# Estimates from a network trained on simulations for known or invented materials (not first-principles results)

| formula | space group | method | conduction-band effective mass [m0] |
|---|---|---|---|
| Ag2CsBr2Cl | P2_1/m, No. 11 | ML-r2SCAN+rVV10 | 0.42 |
| BiAlSr2Se5 | Cmc2_1, No. 36 | ML-r2SCAN+rVV10 | 0.47 |
| ordered Sr0.5Ca0.5F2 | Cmcm, No. 63 | ML-r2SCAN | 0.58 |
| AcLiBaTe3 | Cmcm, No. 63 | ML-r2SCAN+rVV10 | 0.47 |
| Pd2NiBa6Se9 | P-42_1m, No. 113 | ML-r2SCAN+rVV10 | 2.63 |
| ordered GaTe0.75Se0.25 | P6_3/mmc, No. 194 | ML-r2SCAN+rVV10 | 0.30 |
| Rb2UO2F4 | C2/m | ML-r2SCAN+U | 47 |
| Rb2CsBr3 | P-3m1, No. 164 | ML-r2SCAN+rVV10 | 0.38 |